Estimated by a model fitted to DFT

When the aluminum-aluminum pair (Al_Ga–Al_Ga) in zinc-blende GaP (F4̄3m) is calculated with ML-HSE, the binding energy (neutral defects, energy cost of separating the pair) is -0.01 eV.

When B on Y's site next to S on O's site in cubic Y2O3 (Ia-3) is calculated with surrogate HSE, the binding energy (Fermi level in the middle of the gap, energy cost of separating the pair) is 1.56 eV.

When a silicon antisite on the carbon site neighboring a vanadium interstitial defect in 4H-SiC is calculated with estimated HSE, the binding energy (Si_C× + vanadiumᵢ•• ⇌ (Si_C-vanadiumᵢ)••, energy cost of separating the pair) is 0.99 eV.

We ran estimated HSE on the indium-vacancy pair (In_Si–Vac_Ge) in zinc-blende Si₀.₅Ge₀.₅ (compositionally ordered alloy) and found that its binding energy (In_Si′ + Vac_Ge′′ ⇌ (In_Si-Vac_Ge)′′′, energy cost of separating the pair) is 0.78 eV.

When the fluorine-magnesium pair (F_Se–Mg_W) in 2H-WSe₂ (P6₃/mmc) is calculated with ML-predicted HSE, the binding energy (Fermi level at the conduction band minimum, energy cost of separating the pair) is 1.66 eV.

When Ag on Al's site next to Be on Al's site in theta-Al2O3 (C2/m) is calculated with estimated HSE, the binding energy (Ag_Al′ + Be_Al′ ⇌ (Ag_Al-Be_Al)′′, energy cost of separating the pair) is -0.01 eV.

When Zn on Ga's site next to interstitial vanadium (V, which isn't a vacancy) in beta-Ga2O3 (C2/m) is calculated with surrogate HSE, the binding energy (Zn_Ga′ + vanadiumᵢ••• ⇌ (Zn_Ga-vanadiumᵢ)••, energy cost of separating the pair) is 1.75 eV.

We ran estimated HSE on the germanium-antimony pair (Ge_C–Sb_C) in diamond (C) and found that its binding energy (Fermi level at the conduction band minimum, energy cost of separating the pair) is -2.87 eV.

We ran ML-predicted HSE on the scandium-manganese pair (Sc_Sr–Mnᵢ) in tetragonal SrTiO₃ and found that its binding energy (Sc_Sr× + Mnᵢ× ⇌ (Sc_Sr-Mnᵢ)×, energy cost of separating the pair) is 0.45 eV.

When As on Zn's site next to Si on Zn's site in ZnTe (F-43m) is calculated with estimated HSE, the binding energy (As_Zn• + Si_Zn•• ⇌ (As_Zn-Si_Zn)•••, energy cost of separating the pair) is -0.38 eV.

When the manganese-phosphorus pair (Mn_Ga–P_N) in wurtzite GaN is calculated with ML-predicted HSE, the binding energy (Fermi level at the conduction band minimum, energy cost of separating the pair) is 0.12 eV.

We ran surrogate HSE on Si on N's site next to interstitial Li in h-BN (P63/mmc) and found that its binding energy (Si_N• + Liᵢ• ⇌ (Si_N-Liᵢ)••, energy cost of separating the pair) is -0.58 eV.

When the iron-rhenium pair (Fe_Ti–Re_Ti) in rutile TiO₂ is calculated with ML-estimated HSE, the binding energy (Fermi level in the middle of the gap, energy cost of separating the pair) is 0.33 eV.

When the tellurium-cobalt pair (Te_As–Coᵢ) in cubic GaAs is calculated with estimated HSE, the binding energy (Te_As• + Coᵢ• ⇌ (Te_As-Coᵢ)••, energy cost of separating the pair) is -0.36 eV.

When the tantalum-cobalt pair (Ta_In–Coᵢ) in zinc-blende InP is calculated with ML-estimated HSE, the binding energy (Ta_In• + Coᵢ• ⇌ (Ta_In-Coᵢ)••, energy cost of separating the pair) is -0.17 eV.

When the iron-magnesium pair (Fe_Zn–Mg_Zn) in wurtzite ZnO is calculated with surrogate HSE, the binding energy (neutral defects, energy cost of separating the pair) is 0.02 eV.

When a nickel interstitial defect neighboring a vanadium interstitial defect in monoclinic HfO₂ is calculated with ML-estimated HSE, the binding energy (Fermi level in the middle of the gap, energy cost of separating the pair) is -0.18 eV.

We ran ML-predicted HSE on Be on Zn's site next to Ga on Zn's site in InGaZnO4 (P2/m) (an ordered alloy) and found that its binding energy (Fermi level at the valence band maximum, energy cost of separating the pair) is -0.24 eV.

We ran ML-estimated HSE on Ga on Cu's site next to La on Cu's site in Cu2O (Pn-3m) and found that its binding energy (Ga_Cu× + La_Cu• ⇌ (Ga_Cu-La_Cu)•, energy cost of separating the pair) is 0.32 eV.

We ran ML-estimated HSE on the carbon-manganese pair (C_Si–Mnᵢ) in diamond cubic Si (Fd3̄m) and found that its binding energy (C_Si× + Mnᵢ× ⇌ (C_Si-Mnᵢ)×, energy cost of separating the pair) is 0.19 eV.

When interstitial Cu next to interstitial H in alpha-quartz SiO2 (P3221) is calculated with estimated HSE, the binding energy (Cuᵢ• + Hᵢ′ ⇌ (Cuᵢ-Hᵢ)×, energy cost of separating the pair) is 2.32 eV.

We ran ML-predicted HSE on the vacancy-beryllium pair (Vac_Sn–Beᵢ) in tetragonal SnO and found that its binding energy (Vac_Sn′′ + Beᵢ•• ⇌ (Vac_Sn-Beᵢ)×, energy cost of separating the pair) is 2.52 eV.

We ran ML-estimated HSE on the barium-zinc pair (Ba_Zr–Zn_Zr) in m-ZrO₂ and found that its binding energy (Ba_Zr× + Zn_Zr′′ ⇌ (Ba_Zr-Zn_Zr)′′, energy cost of separating the pair) is 1.69 eV.

We ran surrogate HSE on the indium-cobalt pair (In_O–Coᵢ) in bixbyite In₂O₃ and found that its binding energy (In_O• + Coᵢ• ⇌ (In_O-Coᵢ)••, energy cost of separating the pair) is 0.77 eV.

We ran estimated HSE on Al on Si's site next to interstitial O in beta-Si3N4 (P63/m) and found that its binding energy (Al_Si× + Oᵢ× ⇌ (Al_Si-Oᵢ)×, energy cost of separating the pair) is 0.73 eV.

We ran ML-HSE on the indium-copper pair (In_Mg–Cuᵢ) in MgO (Fm3̄m) and found that its binding energy (In_Mg• + Cuᵢ• ⇌ (In_Mg-Cuᵢ)••, energy cost of separating the pair) is -0.43 eV.

We ran ML-estimated HSE on Te on O's site next to a vacancy of O in HfZrO4 (Pc) (an ordered alloy) and found that its binding energy (Te_O•• + Vac_O•• ⇌ (Te_O-Vac_O)••••, energy cost of separating the pair) is 0.94 eV.

When the magnesium-tantalum pair (Mg_Ge–Ta_Ge) in rutile GeO₂ (P4₂/mnm) is calculated with ML-HSE, the binding energy (Mg_Ge′′ + Ta_Ge• ⇌ (Mg_Ge-Ta_Ge)′, energy cost of separating the pair) is 1.15 eV.

When the lithium-zirconium pair (Li_Mo–Zr_Mo) in 2H-MoS₂ is calculated with surrogate HSE, the binding energy (Li_Mo× + Zr_Mo′′ + h⁺ ⇌ (Li_Mo-Zr_Mo)′, energy cost of separating the pair) is 1 eV.

We ran ML-predicted HSE on the niobium-chlorine pair (Nb_B–Clᵢ) in cubic BAs and found that its binding energy (Fermi level at the conduction band minimum, energy cost of separating the pair) is 0.84 eV.

We ran ML-estimated HSE on the gallium-manganese pair (Ga_Zr–Mn_Zr) in zircon-type ZrSiO₄ and found that its binding energy (Fermi level in the middle of the gap, energy cost of separating the pair) is -0.12 eV.